Estimates, from a fitted model

Columns: ML-estimated elastic stiffness constant C12 [GPa]; ML-estimated melting temperature T_m [K]; ML-estimated enthalpy of formation ΔH_f [eV/atom]
Ag0.9Au0.1: 93 1200 -0.02
Fe1.02Co1.02Se3 (space group No. 148): 39.5 1100 -0.39
K2CaPt2: 22.4 1000 -0.36
Cd5Ga2Se8: 33.7 1300 -0.71
Al0.02V0.98: 121 2100 -0.06
Ru3Ge: 195 1900 -0.09
KRbLi6Mn3Br14: 13.0 680 -1.62
Sc3NiGe3Au3: 95 1500 -0.72
Sn0.92Sb0.08: 35.9 500 -0.05
Yb0.85Ho0.15: 15.4 1100 -0.04
Yb2.925Ca0.081Mg0.069Al1.9Si2.85Ge0.15O12: 93 2000 -3.44
LuCoOs5: 215 2300 -0.08
HfNiCl6 (space group No. 225): 11.4 940 -1.70
Ga3BN4: 134 1900 -0.78
Sr3P6C2O20: 28.2 1200 -2.63
Mo3Sb6.27Te0.73: 75 1500 -0.14
Mg3Al2Ge3O12: 112 1900 -2.75
Al0.8Co6.2568Mn0.0632W0.88: 171 1600 -0.10
SmI2.91H0.09: 12.8 910 -1.58
Cd2Ge: 38.1 710 0.01
Zr0.73Ti0.27O2: 127 2300 -3.62
Ho3Ni30Be2Mo6: 152 1600 -0.22
LiKSeO4: 22.8 900 -1.65